Machine-learning estimates, not calculations

- monoclinic HfO2, vacancy–Li complex (VO–LiHf): ML-estimated HSE E_b (> 0 is attractive) for n-type limit, E_F = E_c -0.2 eV
- ordered Hf0.5Zr0.5O2 [Pc], Cu–La complex (Cu_i–La_Hf), atomically ordered alloy: ML-estimated HSE E_b (> 0 is attractive) for E_F = E_v + E_g/2 0.32 eV
- h-BN [P6_3/mmc], vanadium at an interstitial site neighboring a N-on-B antisite defect: surrogate HSE E_b (> 0 is attractive) for (N_B-vanadium_i)¹⁺ from N_B⁰ + vanadium_i¹⁺ 3.51 eV
- diamond (C), F–Se complex (F_i–Se_C): ML-estimated HSE E_b (> 0 is attractive) for (Se_C-F_i)⁰ from Se_C¹⁺ + F_i¹⁻ 1.49 eV
- hexagonal La2O3 [P-3m1], vacancy–Se complex (VLa–SeO): ML-HSE E_b (> 0 is attractive) for E_F = E_v + E_g/2 1.02 eV
- cubic Y2O3, S–Na complex (SO–NaY): surrogate HSE E_b (> 0 is attractive) for E_F = E_v + E_g/2 0.53 eV
- CuAu-type In0.5Ga0.5As, Zn–Al complex (ZnGa–AlGa), atomically ordered alloy: surrogate HSE E_b (> 0 is attractive) for (Al_Ga-Zn_Ga)¹⁻ from Al_Ga⁰ + Zn_Ga¹⁻ -0.02 eV
- rutile SnO2, Sb–Br complex (SbSn–BrO): estimated HSE E_b (> 0 is attractive) for (Br_O-Sb_Sn)²⁺ from Br_O¹⁺ + Sb_Sn¹⁺ -0.56 eV
- α-quartz SiO2 [P3221], Mg on Si's site next to O on Si's site: ML-estimated HSE E_b (> 0 is attractive) for (Mg_Si-O_Si)²⁻ from Mg_Si²⁻ + O_Si⁰ 1.48 eV
- 4H-SiC, N–Co complex (NC–CoC): ML-HSE E_b (> 0 is attractive) for (Co_C-N_C)³⁺ from Co_C²⁺ + N_C¹⁺ -0.6 eV
- GaN, H–Y complex (H_i–Y_Ga): estimated HSE E_b (> 0 is attractive) for (Y_Ga-H_i)¹⁻ from Y_Ga⁰ + H_i¹⁻ 0.55 eV
- theta-Al2O3 [C2/m], K–Cu complex (KAl–CuAl): ML-estimated HSE E_b (> 0 is attractive) for (Cu_Al-K_Al)²⁻ from Cu_Al¹⁻ + K_Al¹⁻ 0.51 eV
- bixbyite In2O3 [Ia-3], N–Be complex (NO–BeIn): ML-predicted HSE E_b (> 0 is attractive) for (Be_In-N_O)¹⁺ from Be_In¹⁻ + N_O²⁺ 2.08 eV
- GaAs, Na–Cl complex (NaGa–ClAs): surrogate HSE E_b (> 0 is attractive) for neutral pair from neutral constituents 3.68 eV
- Si, Ni–N complex (Ni_i–N_i): surrogate HSE E_b (> 0 is attractive) for (N_i-Ni_i)¹⁺ from N_i¹⁺ + Ni_i⁰ 0.76 eV
- GaP, Cr–Ag complex (Cr_i–Ag_Ga): ML-estimated HSE E_b (> 0 is attractive) for (Ag_Ga-Cr_i)¹⁺ from Ag_Ga⁰ + Cr_i¹⁺ 1.21 eV